1. Cc Cu2GeS3(010) on R-3m NaScO2(10-14): ML-r²SCAN+rVV10 with HSE06 band edges barrier height for holes going from Cu$_2$GeS$_3$ to NaScO$_2$ 2.14 eV
2. cubic InAs(110)/orthorhombic Sr$_3$Sn$_2$O$_7$(100) heterojunction: ML-r²SCAN+rVV10 with HSE06 band edges barrier height for holes going from InAs to Sr$_3$Sn$_2$O$_7$ 2.46 eV